Machine-learning estimates, not calculations

* P-421c Pd4S(001) on Pnma Sr2Sn(100): ML-estimated r2SCAN+rVV10 (remark: this method failed a lab check: work of separation) separation work 2.8 J/m2
* Sc5Si3(0001) [P63/mcm]/BeTe(111)A [F-43m] interface: ML-estimated r2SCAN+rVV10 (remark: this method failed a lab check: work of separation) separation work 2.3 J/m2
* SrGa4(101) [I4/mmm]/BaZnF4(010) [Cmc21] interface: ML-estimated r2SCAN+rVV10 (remark: this method failed a lab check: work of separation) separation work 0.9 J/m2
* Ba3In2O6(001) [I4/mmm]/Se(10-10) [P3121] interface: ML-estimated r2SCAN+rVV10 separation work 0.5 J/m2
* ZrTe2(0001) [P-3m1]/YGa2(0001) [P6/mmm] interface: ML-estimated r2SCAN+rVV10 separation work 2.3 J/m2
* Pm-3m ThTe(100) on P63mc MgTe(11-20): ML-estimated r2SCAN+rVV10 (remark: this method failed a lab check: work of separation) separation work 1.7 J/m2
* P42/mnm MoO2(100) on Pnma Ru2Si(001): ML-estimated r2SCAN+rVV10 separation work 1.7 J/m2
* SrAg5(0001) [P6/mmm]/NiB(111) [Cmcm] interface: ML-estimated r2SCAN+rVV10 separation work 2.3 J/m2
* NbIr(101) [P4/mmm]/Nb4O5(100) [P42/nmc] interface: ML-estimated r2SCAN+rVV10 separation work 4.2 J/m2
* Cmmm Nb5B6(010) on Pnma PbCl2(001): ML-estimated r2SCAN+rVV10 (remark: this method failed a lab check: work of separation) separation work 1.6 J/m2
* DyH2(110) [Fm-3m]/NdAlO3(10-11) [R-3c] interface: ML-estimated r2SCAN+rVV10 (remark: this method failed a lab check: work of separation) separation work 1.4 J/m2
* TmMg(100) [Pm-3m]/PtGe2(010) [Pnnm] interface: ML-estimated r2SCAN+rVV10 separation work 3.3 J/m2
* CaCd2As2(10-11) [P-3m1]/SrAgP(10-10) [P63/mmc] interface: ML-estimated r2SCAN+rVV10 separation work 0.8 J/m2
* Pa-3 RuTe2(110) on I-42d CuInTe2(110): ML-estimated r2SCAN+rVV10 separation work 1 J/m2
* CoAl(110)/LaOCl(001) stack: ML-estimated r2SCAN+rVV10 (remark: this method failed a lab check: a work of adhesion's change between two substrates) ideal work of separation (W_sep) 0.4 J/m2
* Cu(001)/TaN-ended Ta2N(10−11) stack: ML-estimated r2SCAN+rVV10 (remark: this method has passed no lab check, and failed one on pairs that react) ideal work of separation (W_sep) 2.7 J/m2
* BaF2(110) [Fm-3m]/K2O(110) [Fm-3m] interface: ML-estimated r2SCAN+rVV10 separation work 1.1 J/m2
* La2Pd2O5(100) [P42/m]/MgF2(101) [P42/mnm] interface: ML-estimated r2SCAN+rVV10 separation work 0.9 J/m2
* Zr(0001)/MgGa2O4(001) stack: ML-estimated r2SCAN+rVV10 (remark: this method failed a lab check: a work of adhesion's change between two substrates) ideal work of separation (W_sep) 2.4 J/m2
* NiSi3P4(100) [I-42m]/BiVO4(010) [Pbcn] interface: ML-estimated r2SCAN+rVV10 separation work 0.5 J/m2
* NbTe2(20-1) [C2/m]/BiOF(001) [P4/nmm] interface: ML-estimated r2SCAN+rVV10 (remark: this method failed a lab check: work of separation) separation work 0.3 J/m2
* Ca(001)/Ca-ended CaZrO3(010) stack: ML-estimated r2SCAN+rVV10 (remark: this method failed a lab check: a work of adhesion's change between two substrates) ideal work of separation (W_sep) 0.9 J/m2
* CdAs2(100) [I4122]/LaCuOSe(101) [P4/nmm] interface: ML-estimated r2SCAN+rVV10 separation work 0.6 J/m2
* Ir(111) [Fm-3m]/CuInS2(101) [I-42d] interface: ML-estimated r2SCAN+rVV10 (remark: this method failed a lab check: work of separation) separation work 2 J/m2